## TiCo3 in Pcc2
ML-r2SCAN meta-GGA results
fraction of incident sunlight absorbed by an opaque specimen: 39 %

## tetragonal AgMgCa2 in P4/mmm, #123
ML-r2SCAN meta-GGA results
fraction of incident sunlight absorbed by an opaque specimen: 28 %

## ZnGaAl in C2/m
ML-r2SCAN meta-GGA results
fraction of incident sunlight absorbed by an opaque specimen: 13 %

## Mg6Zn5P in Immm
ML-r2SCAN meta-GGA results
fraction of incident sunlight absorbed by an opaque specimen: 20 %